Machine-learning estimates, not calculations

GaN, fluorine interstitial neighboring a zirconium-for-gallium substitution; ML-estimated HSE06; binding energy for n-type limit, EF = Ec (positive if bound) 1.04 eV
wurtzite ZnO in P63mc, Zn on O's site next to a vacancy of O; surrogate HSE06; binding energy for EF = Ev + Eg/2 (positive if bound) 0.05 eV